Estimates for ideal, clean interfaces

{"compound": "HfH2 (112) on Sc3InN (100)", "method": "ML-estimated r2SCAN+rVV10", "work of separation per unit area [J/m2]": 2.71}
{"compound": "P6222 NbGe2(10-11) on I4/mmm TiGa3(112)", "method": "ML-estimated r2SCAN+rVV10", "work of separation per unit area [J/m2]": 2.37}
{"compound": "Nb2Se (100) on FeCo (110)", "method": "ML-estimated r2SCAN+rVV10", "work of separation per unit area [J/m2]": 3.1}
{"compound": "CoAl (110) in contact with delafossite-type PtCoO2 (01−12)", "method": "ML-estimated r2SCAN+rVV10", "remark": "this method has passed no lab check, and failed one on pairs that react", "interface separation energy [J/m2]": 2.89}
{"compound": "InSiTe3 (0001) on CaZn2As2 (0001)", "method": "ML-estimated r2SCAN+rVV10", "work of separation per unit area [J/m2]": 0.59}
{"compound": "P6/mmm ScB2(0001) on R3m NiS(11-20)", "method": "ML-estimated r2SCAN+rVV10", "work of separation per unit area [J/m2]": 3.44}
{"compound": "R-3m PtTe(0001) on I4/mmm Pa(101)", "method": "ML-estimated r2SCAN+rVV10", "work of separation per unit area [J/m2]": 2.11}
{"compound": "IrSb3 (110) on RuSi (110)", "method": "ML-estimated r2SCAN+rVV10", "work of separation per unit area [J/m2]": 2.59}
{"compound": "Bi2O2Te (112) on Sr4As2O (110)", "method": "ML-estimated r2SCAN+rVV10", "work of separation per unit area [J/m2]": 1.01}
{"compound": "Ba3SnO (100) on YAg (100)", "method": "ML-estimated r2SCAN+rVV10", "work of separation per unit area [J/m2]": 1.53}
{"compound": "TaN (11-20) (P-62m) on NiMnSb (100)", "method": "ML-estimated r2SCAN+rVV10", "work of separation per unit area [J/m2]": 2.64}
{"compound": "R-3m Y2C(10-14) on F-43m LuNiSb(110)", "method": "ML-estimated r2SCAN+rVV10", "remark": "this method failed a lab check: work of separation", "work of separation per unit area [J/m2]": 1.84}